## MnGa₂I₈ (space group C2/m), (1 1 1)-oriented surface
ML-r2SCAN+rVV10 results
surface energy: 0.14 J/m^2

## PtRh₅S₈ (space group F-43m), (1 1 0)-oriented surface
ML-vdW-DF3-opt2 results
surface energy: 1.01 J/m^2

## PbPt₂O₆ (space group P-31m), (10-13)-oriented surface
ML-PBEsol results
surface energy: 1.15 J/m^2

## Pd₂MnGa (space group P2₁), (0 0 1)-oriented surface
ML-r2SCAN results
surface energy: 1.38 J/m^2